# Machine-learning estimates for real and hypothetical materials (not simulated directly)

When tetragonal FePdGa4 (P4/mmm) is calculated with ML-r2SCAN, the states at Fermi level with spin-orbit coupling is 0.351 per eV per atom.